Machine-learning estimates, not calculations

P63/mmc MnSb(10-10) on I-42d CuInS2(101) / surrogate r2SCAN+rVV10 (remark: this method failed a lab check: work of separation) / work of separation (WoS): 1.01 J/m2
Ag(001) on WB(112) (α-MoB structure) / surrogate r2SCAN+rVV10 (remark: this method has passed no lab check, and failed one on pairs that react) / interfacial cleavage energy: 2.3 J/m2
tetragonal TiAl₃ (101) covered by α-W (111) / surrogate r2SCAN+rVV10 / work of separation (WoS): 4.62 J/m2
rhombohedral InF₃ (011̄2) covered by cubic Pd₃Sn (111) / surrogate r2SCAN+rVV10 (remark: this method failed a lab check: work of separation) / work of separation (WoS): 0.71 J/m2